Please note that all values here are machine-learned estimates of the indicated method's results, not actual calculations or measurements. Some random noise has been added.

The pair stabilization energy (energy saved by combining two neutral defects into a neutral complex) for Se substituting for P next to the Sc_i defect in GaP, according to ML-HSE06, is -0.1 eV.
With the ML-r2SCAN functional, the energy of segregation (dopant at the optimal interface site minus dopant in the semiconductor) for one B atom in place of a host Si atom at the Si(001) face beneath a layer of TaB2 (remark: an idealized interface) works out to -0.66 eV.
What does ML-r2SCAN+rVV10 give for the relaxed separation work (lower of the values for leaving the impurity on the film or on the substrate) of the Pb(001)/C40-type TaSi2(10-11) boundary decorated with an amount of N equivalent to 1.56 ML (remark: this method has passed no lab check, and failed one on pairs that react)? 0.42 J/m2.
What does ML-r2SCAN+rVV10 give for the relaxed interfacial work of separation of the Ir(111)/V-ended VB2(0001) (aluminium diboride structure) junction incorporating 13.0 atoms of Cl per square nanometre (remark: this method has passed no lab check, and failed one on pairs that react)? 0.28 J/m².
Estimated association energy (energy released on pairing, with all species neutral) for Sb substituting for S and an adsorbed Co atom on neighbouring sites in monolayer WS2 (ML-HSE06): 1.3 eV.
The table lists the ML-r2SCAN film-substrate work of separation (including relaxation, with the impurity remaining on the surface where it is more stable) for Ru(0001)/MoO2(-101) (tugarinovite structure) with 9.9 atoms/nm² of C between film and substrate (remark: not checked against measurements) as about 1.5 J/m2.
ML-HSE06 pair binding strength (energy by which the neutral pair lies below its separate neutral constituents) for Sb on a host lattice site in the first coordination shell of a substitutional Sc atom in silicon: 1.85 eV.
The ML-r2SCAN number for the dopant segregation energy (best interface site relative to the semiconductor interior, negative if the interface is preferred) of the Ni3Sn4 (relaxed from COD 2106093)/Si(111) heterointerface hosting the S_i defect (remark: an idealized interface) is about -2.5 eV.
The ML-HSE06 data give the defect-pair binding energy for substitutional Ca on the Si site and the Au_i defect on neighbouring sites in silicon (remark: all defects neutral) as 2.7 eV.
We consider the CuZn(110)/Zr-ended 211 MAX-type Zr2SnC(0001) interface with 7.1 atoms/nm² of Mg (remark: this method has passed no lab check, and failed one on pairs that react), for which the ML-r2SCAN+rVV10 work of separation after relaxation is 2.6 J/m2.
For reference, the ML-r2SCAN+rVV10 relaxed work of separation (cost per unit area of detaching the film, with the impurity on the more favourable face) for CuAu(101) on rock salt-type TaN(110) with 6.1 H atoms per square nanometre where the two meet (remark: this method has passed no lab check, and failed one on pairs that react) is 1.4 J/m².
The predicted trap binding energy (last interstitial only, all species neutral, positive if trapped) for an extra Co atom between lattice sites bound to the vacancy-dopant cluster C4V in silicon, using ML-HSE06, is about 1.2 eV.
Q: What is the ML-r2SCAN relaxed work of separation (cost per unit area of detaching the film, with the impurity on the more favourable face) for the Cu(111)/Co2Si-type Ni2Si(210) interface with 9.7 atoms of S per square nanometre (remark: not checked against measurements)? A: about 1.3 J/m².
Going by ML-r2SCAN, the relaxed work of adhesion for Ir(001)/RuO2(110) (rutile structure) with 6.4 atoms of Cl per square nanometre between film and substrate (remark: not checked against measurements) should be 0.1 J/m2.
